compound  space group  theory  direct absorption edge (α = 10 μm⁻¹) [eV]
Y3KGeSe7  P63  ML-r2SCAN+rVV10 shifted to the HSE06 gap  3.19
Fe$_{3}$Nb$_{6}$Mg$_{4}$Ca$_{2}$S$_{16}$O$_{8}$  P$\bar{1}$  ML-r2SCAN+U shifted to the HSE06 gap  2.49
Sc$_{2}$SbS$_{5}$  Imm2  ML-r2SCAN+rVV10 shifted to the HSE06 gap  1.84
Na$_{2}$Ni$_{2}$S$_{3}$O$_{12}$  P2$_{1}$3  ML-r2SCAN+U shifted to the HSE06 gap  6.36